Surrogate-model predictions

Crystal & Method & Remark & Ideal work of separation [J/m^2] \\
\hline
film of orthorhombic NiGe(001) on orthorhombic TiSi(110) & surrogate r2SCAN+rVV10 & - & 2.6 \\
film of bct In(101) on NaCl-type PaAs(100) & surrogate r2SCAN+rVV10 & - & 1.2 \\
film of orthorhombic HfSi(001) on face-centered cubic Rh(100) & surrogate r2SCAN+rVV10 & - & 4.9 \\
Pm-3m VRh3(100) on Cmcm CrB(021) & surrogate r2SCAN+rVV10 & - & 7.3 \\
film of cubic TiCoSb(110) on 3R-CuCrO$_2$(1-102) & surrogate r2SCAN+rVV10 & - & 1.5 \\
film of hexagonal MoN(10-11) on Co2Si-type Ni$_2$Ge(101) & surrogate r2SCAN+rVV10 & - & 3.3 \\
film of cubic Ir(111) on cubic ZrMo$_2$(111) & surrogate r2SCAN+rVV10 & - & 6.2 \\
film of CaF2-type NiSi$_2$(111) on α-W(100) & surrogate r2SCAN+rVV10 & - & 4.9 \\
P63/mmc Zr(10-10) on P42/nmc HfO2(101) & surrogate r2SCAN+rVV10 & this method failed a lab check: work of separation & 2 \\
film of TiSi$_2$(010) (Fddd) on hexagonal SrPd$_5$(10-10) & surrogate r2SCAN+rVV10 & - & 4.2 \\
film of tetragonal CuAl$_2$(110) on cuprite Cu$_2$O(110) & surrogate r2SCAN+rVV10 & this method failed a lab check: work of separation & 2.2 \\
film of hexagonal Pm(0001) on rhombohedral Zr$_3$O(0001) & surrogate r2SCAN+rVV10 & - & 2.8 \\